At the ML-r2SCAN with HSE06 band edges level, a potassium substitutional on barium (K_Ba) in barium cadmium diphosphate (No. 2) (remark: further charges may be stable) shows a transition level above valence band (0/-1) of 1.42 eV.
According to ML-DFT (r2SCAN), Ga3Ti6Li2KO18 (No. 2) has a hole mass of 10.6 m_e.
At the ML-DFT (r2SCAN) level, MgSr3GeN4 (No. 190) shows a formation energy of -0.78 eV per atom.
According to ML-r2SCAN+U and HSE06, TaScMgO5 (No. 12) has a static dielectric constant of 14.5.